Surrogate-model predictions

K(111) (Im-3m) on a NbTe2(20-1) (C2/m) substrate / ML-estimated r2SCAN+rVV10 / work of separation: 0.94 J/m²
Rh(111) (Fm-3m) on a Sr2PdO3(001) (Immm) substrate / ML-estimated r2SCAN+rVV10 (remark: this method failed a lab check: work of separation) / work of separation: 1.1 J/m²
ScGe2(010) (Cmcm) on a PtGeSe(100) (Pca21) substrate / ML-estimated r2SCAN+rVV10 (remark: this method failed a lab check: work of separation) / work of separation: 2.06 J/m²
P-3m1 MgBr2(0001) on R-3c GaBO3(10-11) / ML-estimated r2SCAN+rVV10 / work of separation: 0.24 J/m²
Al(001) bonded to ZrN(110) (rock salt type) / ML-estimated r2SCAN+rVV10 (remark: this method has passed no lab check, and failed one on pairs that react) / work of separation: 2.98 J/m²
TiSi2(010) (Fddd) on a MnSb(10-10) (P63/mmc) substrate / ML-estimated r2SCAN+rVV10 / work of separation: 1.88 J/m²
Pm-3n Nb3Sn(100) on Fm-3m Au(111) / ML-estimated r2SCAN+rVV10 / work of separation: 3.15 J/m²
B13C2(0001) (R-3m) on an AgBr(100) (Fm-3m) substrate / ML-estimated r2SCAN+rVV10 (remark: this method failed a lab check: work of separation) / work of separation: 1.27 J/m²
Fm-3m Au(110) on Pm-3m YbIn(100) / ML-estimated r2SCAN+rVV10 / work of separation: 3.06 J/m²
ZrGe2(010) (Cmcm) on a BaTiO3(100) (P4mm) substrate / ML-estimated r2SCAN+rVV10 (remark: this method failed a lab check: work of separation) / work of separation: 1.9 J/m²
YZn(111) (Pm-3m) on a Ti3B4(001) (Immm) substrate / ML-estimated r2SCAN+rVV10 / work of separation: 2.55 J/m²
Au(100) (Fm-3m) on a MoO2(10-1) (P21/c) substrate / ML-estimated r2SCAN+rVV10 / work of separation: 0.71 J/m²
MoP(10-11) (P-6m2) on an YCu5(10-10) (P6/mmm) substrate / ML-estimated r2SCAN+rVV10 / work of separation: 3.31 J/m²
BaMoO3(100) (Pm-3m) on a TiAl(110) (P4/mmm) substrate / ML-estimated r2SCAN+rVV10 / work of separation: 3.54 J/m²
LaAlO3(01-12) (R-3c) on a GdScO3(100) (Pnma) substrate / ML-estimated r2SCAN+rVV10 / work of separation: 1.58 J/m²
Ta2GaC(0001) (P63/mmc) on a Ta2AlC(0001) (P63/mmc) substrate / ML-estimated r2SCAN+rVV10 / work of separation: 6.8 J/m²
R-3m NaN3(11-20) on I-42m NiSi3P4(100) / ML-estimated r2SCAN+rVV10 / work of separation: 0.2 J/m²
P6/mmm BaAg5(11-21) on Fm-3m SrTe(100) / ML-estimated r2SCAN+rVV10 (remark: this method failed a lab check: work of separation) / work of separation: 0.63 J/m²
Nb(100) (Im-3m) on a NbN(10-10) (P-6m2) substrate / ML-estimated r2SCAN+rVV10 / work of separation: 3.8 J/m²
Pm-3m LaPd3(100) on I-42d ZnSnP2(110) / ML-estimated r2SCAN+rVV10 (remark: this method failed a lab check: work of separation) / work of separation: 2.34 J/m²
ErMg(111) (Pm-3m) on a La10Si8O3(10-10) (P6/mmm) substrate / ML-estimated r2SCAN+rVV10 / work of separation: 1.99 J/m²
Fd-3m ZrMo2(110) on Fd-3m LuIr2(100) / ML-estimated r2SCAN+rVV10 / work of separation: 4.7 J/m²
I4/mmm Pt2Si(101) on P6/mmm VB2(10-11) / ML-estimated r2SCAN+rVV10 / work of separation: 2.41 J/m²
Hf2Si(101) (I4/mcm) on an InGaN2(010) (Pmc21) [wurtzite (10-10)] substrate / ML-estimated r2SCAN+rVV10 (remark: this method failed a lab check: work of separation) / work of separation: 2.67 J/m²